Estimated by a model fitted to DFT

[ML-predicted HSE06 hybrid DFT] monoclinic HfO₂ (space group P2₁/c, #14), Mn-La pair (Mn_{Hf}–La_{Hf}) (remark: shallow levels aren't counted): E(-2/-3) - E_VBM = 3.22 eV